Estimates for ideal, clean interfaces

ML-predicted r2SCAN+rVV10 predicts that Pm-3m YZn(110) on C2/c Ta2O5(100) (remark: this method failed a lab check: work of separation) has an interface separation energy of 1.77 J m-2.
ML-predicted r2SCAN+rVV10 gives trigonal SnS2(0001) on top of PbFCl-type CaHBr(001) an interface separation energy of 0.22 J m-2.
ML-predicted r2SCAN+rVV10 gives AlB2-type YSi2(11-20) on top of orthorhombic PdGe(011) an interface separation energy of 1.64 J m-2.
ML-predicted r2SCAN+rVV10 gives Fd-3m LiGa(111) on P63/mmc Nd(0001) an interface separation energy of 1.46 J m-2.